Provenance: each value below was estimated by a machine-learned model emulating the named method, and none was calculated or measured. Some random noise has been added.

The estimated HSE06 data give the defect-pair binding energy for Mn occupying one Zn site as a nearest neighbour of Sn at a site normally held by Zn in zinc-blende ZnSe (remark: all defects neutral) as 0.75 eV.
The estimated r2SCAN functional places the relaxed separation work for the interface between Mo(110) and LaOCl(001) (matlockite structure) containing O at an areal density of 10.7 nm^-2 (remark: not checked against measurements) at 0.2 J/m².
The short answer is that the estimated HSE06 total binding energy for a dopant-vacancy complex of composition SnMgV in germanium (remark: all defects neutral) is 2.5 eV.
Method: estimated HSE06; property: trap binding energy (last interstitial only, all species neutral, positive if trapped); structure: the complex formed when a single Al interstitial joins the vacancy-dopant cluster SeV in silicon; value: about 4.9 eV.
What does estimated r2SCAN+rVV10 give for the relaxed adhesion energy (work per area to split the interface, minimized over which surface keeps the impurity) of Pd(001) bonded to C-ended WC(0001) (tungsten carbide structure) with 9.1 C atoms per square nanometre in between (remark: this method has passed no lab check, and failed one on pairs that react)? 2.3 J/m2.
Property: relaxed adhesion energy (work per area to split the interface, minimized over which surface keeps the impurity); system: N-ended Ta2N(11-21) (ε-Fe2N structure) coated with AgMg(110), with H impurities at 5.9e14 cm⁻² at the boundary (remark: this method has passed no lab check, and failed one on pairs that react); estimated r2SCAN+rVV10 value: 1.4 J/m2.
Turning to the Al2V cluster in Ge (Fd-3m) with the Ta_i defect attached, the estimated HSE06 sequential binding energy (energy with which the preformed neutral cluster holds one further neutral interstitial) amounts to about 2.1 eV.
Estimated r2SCAN+rVV10 | an interface holding C impurities at 4.5e14 cm⁻² between NiAl(110) and Al-ended Ti2AlC(0001) (211 MAX structure) (remark: this method has passed no lab check, and failed one on pairs that react) | relaxed work of separation (impurity left on the energetically preferred surface) | 2.6 J/m2
If you need the neutral-state binding energy for the 1NN complex of one Ti atom in place of a host Si atom with Al substituting for Si in hafnon, HfSiO4, estimated HSE06 gives about 0.73 eV.
The estimated HSE06 prediction for the binding energy (cost of moving the two defects far apart, all species neutral) of Zn occupying one Sc site and a vacancy on the Sc sublattice side by side in bixbyite Sc2O3 is about -0.7 eV.
Checked the estimated HSE06 interstitial trapping energy for interstitial B held at the dopant-decorated vacancy P2V in germanium (remark: all defects neutral) and got 4.3 eV.
Result for a vacant site bordered by three C and one Te in substitutional positions in germanium (remark: all defects neutral), estimated HSE06 level, overall binding energy: 3.31 eV.
Modelling a pair of adjacent defects in wurtzite AlN comprising the Na interstitial and B occupying one Al site with estimated HSE06, one finds that the binding energy (energy released when two neutral defects form a neutral pair) is 1.9 eV.
Estimated r2SCAN work of separation for Cu(111) deposited over S at a dose of 7.8e14 cm^-2 on Hf-ended HfB2(0001) (aluminium diboride structure) (remark: not checked against measurements): 0.72 J/m2.
